# Learned estimates of DFT results for materials that may not exist

film of Zn₃P₂(001) (P4₂/nmc) on PrSF(001) (P4/nmm) by ML-r²SCAN+rVV10 with HSE06 band edges (remark: 4f levels left out) -> valence band offset ΔE_v (positive if lower in PrSF) 2.30 eV
β-In₀.₅Al₁.₅O₃/β-AlGa₀.₇₅In₀.₂₅O₃ heterojunction on β-Ga₂O₃(001) by an ML model of a dielectric-dependent hybrid + SOC (remark: this method failed a lab check) -> conduction band offset ΔE_c (positive if lower in β-Al₁.₅In₀.₅O₃) -0.26 eV
GeO₂(101̄0) (P3₁21)/Sc₂Se₃(001) (Fddd) interface by ML-r²SCAN+rVV10 (remark: this method failed a lab check) -> interfacial work of separation 1.61 J/m^2
BaCa₈As₆ (#148) by ML-HSE06 -> electronic contribution to the dielectric constant 6.69
β-ScGaO₃/β-Al₁.₂₅In₀.₂₅Ga₀.₅O₃ heterojunction on β-Al₀.₇₅In₀.₅Ga₀.₇₅O₃(010) by an ML model of a dielectric-dependent hybrid + SOC (remark: this method failed a lab check) -> valence band offset ΔE_v (positive if lower in β-Al₁.₂₅In₀.₂₅Ga₀.₅O₃) 0.29 eV
Tl(101̄1) (P6₃/mmc)/HfRu(100) (Pm3̄m) interface by ML-r²SCAN+rVV10 (remark: this method failed a lab check) -> interfacial work of separation 2.68 J/m^2
melt-quenched amorphous W₂₂.₆Si₇.₆Sc₁.₆O₃₄.₁N₃₄.₁ by ML-r2SCAN (remark: a learned potential made the glass) -> static relative permittivity ε_r 15.2
melt-quenched amorphous silicon-selenium-sulfur (12 at.% Si, 53 at.% Se and 35 at.% S) by ML-r²SCAN with HSE06's shift (remark: a learned potential made the glass; this method failed a lab check) -> estimated Tauc optical gap 1.78 eV